{"compound": "KAcPo2Te4W2", "space_group": "R-3m", "method": "ML-r2SCAN+rVV10", "effective mass of a hole (m*h) [mₑ]": 0.62}
{"compound": "CeVF6", "space_group": "C2/m, no. 12", "method": "ML-r2SCAN+U", "effective mass of a hole (m*h) [mₑ]": 17.7}
{"compound": "CaIn2O4", "space_group": "Cmce, no. 64", "method": "ML-HSE06 with spin-orbit coupling where it matters, averaged at 300 K, over all directions", "avg. mh* at the HSE06 level [mₑ]": 2.19}
{"compound": "Y3AlIn3GaO12", "space_group": "P-1, no. 2", "method": "ML-r2SCAN, averaged at 300 K, over all directions", "average hole effective mass [mₑ]": 4.0}